Machine-learning estimates for possibly hypothetical materials.

crystal  symmetry  case  method  ionization energy [eV]
GeTaO$_{4}$  No. 9  (2 2 -1) slab, from the bulk band edges  ML-HSE06  7.65
NaCaSb  No. 129  (1 0 2) slab, from the bulk band edges  ML-HSE06  3.65